Please note that all values here are machine-learned estimates of the indicated method's results, not actual calculations or measurements. Some random noise has been added.

Our surrogate HSE06 estimate of the pairing energy for neutral pair from neutral constituents (positive if bound) for Fe on Si's site next to Sc on Si's site in diamond cubic Si (Fd-3m) is about 1.84 eV.
Surrogate HSE06 | Cl at a substitutional site adjacent to Re at a substitutional site (Cl_Si–Re_Si) in diamond cubic Si (Fd-3m, #227) | binding energy (positive if they attract) (between neutral defects) | 2.15 eV
The entry for a vacancy decorated with three Sn and one Be on adjacent substitutional sites in Si (silicon) (remark: all defects neutral) records the surrogate HSE06 cumulative binding energy as 4.28 eV.
The table lists the surrogate HSE06 E_bind (neutral defects, positive means attraction) for the H–Li complex (H(Ge)–Liᵢ) in diamond-cubic Ge as 1.4 eV.
As for interstitial titanium trapped by a vacancy with three As on neighbouring lattice sites in α-Ge, the sequential binding energy (energy with which the preformed neutral cluster holds one further neutral interstitial) with surrogate HSE06 comes out at 2.6 eV.
Here the total vacancy-dopant binding energy for a complex of one vacancy and two C and one Se on adjoining lattice sites in α-Ge (remark: all defects neutral) is given by surrogate HSE06 as 2.82 eV.
Our surrogate HSE06 estimate of the E$_{bind}$ for neutral pair from neutral constituents (> 0 is attractive) for the (Cu$_{\mathrm{Ge}}$ + Cr$_{\mathrm{Si}}$) complex in zinc-blende Si$_{0.5}$Ge$_{0.5}$ (an ordered alloy) is 0.64 eV.
Going by surrogate HSE06, the complex binding energy (isolated defects minus complex) for neutral defects for a Si vacancy defect complexed with a Li-for-Si substitution (VSi–LiSi) in zinc blende SiGe (alloy in an ordered configuration) should be about 2.12 eV.
[surrogate HSE06] The binding energy Eb (energy cost of separating the pair) for neutral pair from neutral constituents for O in an interstitial position adjacent to Ag on the Ge site in zinc-blende Si0.5Ge0.5 (long-range-ordered alloy) is about 1.24 eV.
Question: For interstitial tantalum added to a vacancy decorated with three As on adjacent substitutional sites in diamond-cubic Ge (Fd-3m), what is the neutral-interstitial binding energy in surrogate HSE06? Answer: 2.4 eV.
The association energy (neutral pair from neutral constituents, isolated defects minus complex) obtained with surrogate HSE06 for interstitial lithium adjacent to interstitial aluminum in zinc-blende SiGe (an ordered alloy) is 0.8 eV.
Estimated binding energy (positive if bound) for neutral defects for the Ru_{Ge}-Zn_{Ge} associate in zinc-blende Si₀.₅Ge₀.₅ (chemically ordered alloy) (surrogate HSE06): 0.5 eV.
Note that the surrogate HSE06 total association energy (energy released when the vacancy and all dopants come together, all species neutral) for the vacancy-centred Al2P2V cluster in diamond-cubic Ge (Fd-3m) is 3.6 eV.
The table lists the surrogate HSE06 binding energy of the complex (positive if bound) for neutral defects for a defect pair of a Li interstitial defect and a substitutional Fe impurity in diamond cubic silicon as 1.3 eV.
Within surrogate HSE06, the interstitial-to-cluster binding energy for the vacancy-centred N2V cluster in diamond-cubic Ge (Fd-3m) with an extra nitrogen atom between lattice sites attached (remark: all defects neutral) comes to 2.33 eV.
For the (Re(Ge) + Re(Ge)) complex in diamond-cubic Ge, the surrogate HSE06 binding energy (neutral pair from neutral constituents, isolated defects minus complex) is 1.57 eV.
At the surrogate HSE06 level, the interstitial trapping energy for the defect in silicon made by adding the Au_i defect to a single Sb3V defect (remark: all defects neutral) is about 3.5 eV.
